Machine-learning estimates for known or invented materials:

ML-r2SCAN meta-GGA run on Zn5V3O12Cl [P63/m] finished: mean electron effective mass = 10.0 m_e
ML-r2SCAN meta-GGA run on Bi (bismuth) [Fd-3m], dilute-limit Mg incorporation finished: heat of solution from its element = 0.10 eV
ML-r2SCAN meta-GGA run on Sc12CaZr10O38(CrO4) [Cm] finished: estimated band gap = 2.17 eV
ML-r2SCAN meta-GGA run on CaFe2O2 [I41/amd] finished: electronic permittivity = 7.39
ML-r²SCAN+rVV10 run on CH6MnN10 [P21/c] finished: shear modulus = 8.3 GPa
ML-DD-RSH-CAM run on LaOF [R-3m], Y on La's site (remark: further charges may be stable) finished: transition level above valence band (0/-1) = 6.61 eV
an ML model of a dielectric-dependent hybrid with spin–orbit coupling run on β-AlxIn1−xGaO3 (x = 0.5)–β-Al0.25In0.5Ga1.25O3 heterointerface, (−201) orientation, at the in-plane lattice constant of β-In0.25Ga1.75O3 (remark: this method failed a lab check) finished: electron barrier from the first layer into the second = -0.13 eV
an ML model of a dielectric-dependent hybrid with spin–orbit coupling run on NaSbO3–BaHfxTi1−xO3 (x = 0.5) heterointerface, (001) orientation, at the in-plane lattice constant of SrTiO3 (remark: this method failed a lab check) finished: electron barrier from the first layer into the second = 1.83 eV
ML-r²SCAN+rVV10 run on Ag6HfF12 [R-3] finished: estimated band gap = 0.00 eV
ML-r2SCAN meta-GGA run on PtPd4Ge [P4/mmm] finished: estimated band gap = 0.00 eV
ML-r2SCAN meta-GGA run on Y3Cu2Ga [P4/mmm] finished: formation energy = -0.37 eV/atom
ML-HSE06 hybrid DFT run on SrCd(O2)2(100) surface [C2], from the bulk band edges finished: ionization energy = 6.20 eV
ML-r2SCAN meta-GGA run on Li4Si3GeB2Ru4 [I4/mmm] finished: plasma frequency = 2.89 eV
ML-HSE06 hybrid DFT run on Fe7CuNi3ICl21 [P312] finished: estimated band gap = 1.85 eV
ML-r²SCAN with HSE06 band edges run on PtIn2 on Ge (111) (remark: this method failed a lab check) finished: electron barrier = 0.71 eV
ML-HSE06 hybrid DFT run on Mg6CoWO10 [C2221] finished: estimated band gap = 3.24 eV
ML-r²SCAN+rVV10 run on Sn4Ga3 [Pnnm], neutral Ga-site vacancy, at the Ga-rich extreme finished: formation energy = 0.72 eV
ML-r²SCAN with HSE06 band edges run on Nb3Te on β-Ga2O3(001) (remark: this method failed a lab check) finished: electron barrier = 0.14 eV
ML-r2SCAN meta-GGA run on La2YGaS3 [P6/mmm] finished: bulk modulus = 76 GPa
ML-r²SCAN+rVV10 run on amorphous Au43Hf43La14 oxide (remark: a learned potential made the glass) finished: density = 9.00 g/cm³
ML-r2SCAN meta-GGA run on Nb3MnN4 [Pmn21] (remark: without LO-TO splitting) finished: highest zone-center phonon frequency = 685 cm-1
ML-HSE06 with spin–orbit coupling run on In0.1875Al0.625Ga0.1875As–CdxMg1−xSe (x = 0.4375) heterointerface, (110) orientation, at the in-plane lattice constant of GaAs (remark: this method failed a lab check) finished: hole barrier from the first layer into the second = 1.00 eV
ML-r2SCAN meta-GGA run on amorphous As30Si2Se68 (remark: a learned potential made the glass) finished: static dielectric constant = 10.1
ML-HSE06 hybrid DFT run on AsTeO4Br [P42/mnm] finished: estimated band gap = 3.38 eV
ML-r2SCAN meta-GGA run on Mg4V3Ga3Ag5Ru4 [P1] finished: formation energy = -0.19 eV/atom
ML-r2SCAN meta-GGA run on Zn3As2 (zinc arsenide) [C2/m] finished: plasma frequency = 1.02 eV
ML-r²SCAN+rVV10 with HSE06 band edges run on Ag2BeSnSe4 [I-4], Sb replacing Sn (remark: further charges may be stable) finished: transition level above valence band (0/-1) = 1.30 eV
ML-r²SCAN+U run on Li4FeSi2O7 [Cc], at 300 K finished: isotopically pure lattice thermal conductivity = 6.3 W/(m K)
ML-r²SCAN+rVV10 with HSE06 band edges run on A15 Nb3Te (110) on top of spinel ZnRh2O4 (111) (remark: this method failed a lab check) finished: electron barrier = 0.84 eV
ML-r²SCAN+rVV10 with HSE06 band edges run on MAX-phase Zr2InN (0001) on top of hexagonal ZnO (10-10) (remark: this method failed a lab check) finished: electron barrier = -0.16 eV
ML-r²SCAN+rVV10 run on K3La3UPtS10 [R-3m], at 300 K finished: isotopically pure lattice thermal conductivity = 1.30 W/(m K)
ML-r2SCAN meta-GGA run on CuAuSi [I4/mmm] finished: formation energy = 0.05 eV/atom